Estimates, from a fitted model

# ML-estimated Debye temperature θ_D [K]; ML-estimated thermal conductivity [W/(m K)]; ML-estimated volume modulus [GPa]; ML-estimated volume per atom [Å³]; ML-estimated formation enthalpy [eV per atom]
V₀.₉₇O₀.₁Sb₁.₉: 260 1.95 89 20.2 -0.25
Zr₃AuSe₂I₁₀: 120 0.56 14.4 36.7 -0.96
Ba₂Ga: 130 0.73 17.6 41.8 -0.33
Ag₀.₆Te₀.₄: 140 1.40 51 24.3 -0.10
SnC: 460 161 139 15.80 0.49
NaRuW₂O₈: 360 2.42 107 11.98 -1.96
Mn2.128Ag0.532Rh5B2 (P4/mbm): 340 17.7 204 12.53 -0.39
TiBi2: 200 3.44 77 24.1 -0.27
Sr₂LiSc₀.₂Yb₀.₈B₄O₁₀: 470 2.85 84 11.37 -3.09
Dy₄Sb₃ (I4̄3d): 220 2.47 73 27.0 -1.16
Rh₀.₁₃Pd₀.₈₇: 290 59 194 14.66 0.02
Re₃Ge₆.₉₁Ga₀.₀₉: 430 13.4 177 15.46 -0.04
HfCo₃Ge: 390 5.4 184 13.10 -0.49
Ni₂Rh₁₅S₁₅: 350 5.9 154 15.43 -0.47
Li₈SiS₆: 450 2.79 40.6 16.66 -1.42
Sc2Sb2Co2OF2: 290 4.75 90 15.46 -1.96